Surrogate-model predictions

ML-r2SCAN+rVV10 predicts that KLaTe2(10-11) on top of Ca4As2O(101) has a work of separation of 1.1 J m⁻². ML-r2SCAN+rVV10 gives TaS2(0001) on top of TaB2(10-11) a work of separation of 1.2 J m⁻².